ML estimates (not first-principles results).

RhPtCa6 (P4/mmm) by ML-r2SCAN -> reflectivity at 633 nm 62.3 %
Na2Ag3AuBi4 (P-4m2) by ML-r2SCAN+rVV10 -> reflectivity at 633 nm 46.0 %
LaAl4Sn (F-43m) by ML-r2SCAN -> reflectivity at 633 nm 75.3 %
TiCo5 (Cmmm) by ML-r2SCAN -> reflectivity at 633 nm 59.7 %
Sn4GaTe2S (P2/m) by ML-r2SCAN+rVV10 -> reflectivity at 633 nm 68.2 %
YGa4Ir6Ru7W4 (I-4) by ML-r2SCAN -> reflectivity at 633 nm 56.6 %
Nb5Cr (Cmmm) by ML-r2SCAN -> reflectivity at 633 nm 60.7 %
Ga2CoAgN (P4/mmm) by ML-r2SCAN -> reflectivity at 633 nm 49.2 %